{"compound": "monolayer SnSe on Fe(110)", "method": "ML-r²SCAN+rVV10 with HSE06 band edges", "remark": "this method failed a lab check", "n-type SBH [eV]": 0.76}
{"compound": "amorphous gallium-tellurium-sulfur (12 at.% Ga, 84 at.% Te and 4 at.% S)", "method": "an ML model of a learned potential", "density [g/cc]": 5.56}
{"compound": "Zr3Ni2Cu2As4", "space_group": "Pm", "method": "ML-HSE06", "estimated bandgap energy [eV]": 0.00}
{"compound": "Ba2Os2Al", "space_group": "Immm", "method": "ML-r2SCAN", "estimated bandgap energy [eV]": 0.00}
{"compound": "CaW3Se4 (111)", "space_group": "P-1", "method": "ML-r2SCAN", "surface energy σ [J/m2]": 0.50}
{"compound": "Al2Se3", "space_group": "Cc", "system": "Mn on Al's site", "method": "ML-r²SCAN with HSE06 band edges", "remark": "further charges may be stable", "(0/-) acceptor level above the valence band [eV]": 0.76}
{"compound": "Mn3Si (310)", "space_group": "Pm-3n", "method": "ML-r2SCAN", "fluorine adsorption energy calculated with the r²SCAN functional [eV]": -1.59}
{"compound": "Cu2InAlTe4", "space_group": "I-4", "system": "Ga on the In site (Ga(In))", "method": "ML-HSE06", "remark": "further charges may be stable", "(0/-) acceptor level above the valence band [eV]": 1.48}
{"compound": "LaCu2In2", "space_group": "I4/mmm", "method": "ML-r2SCAN", "plasma frequency [eV]": 5.38}
{"compound": "a-Al2O3 covered by largely disordered IrSb, interfacial oxygen 2 nm⁻²", "method": "ML-r2SCAN", "remark": "a learned potential made the glass; this method failed a lab check", "metal gate effective work function [eV]": 4.99}
{"compound": "Al(100) on top of MgI2(0001)", "method": "ML-r²SCAN+rVV10 with HSE06 band edges", "remark": "this method failed a lab check", "n-type SBH [eV]": 1.57}
{"compound": "Al3C", "space_group": "P21/c", "method": "ML-r2SCAN", "plasma frequency [eV]": 4.94}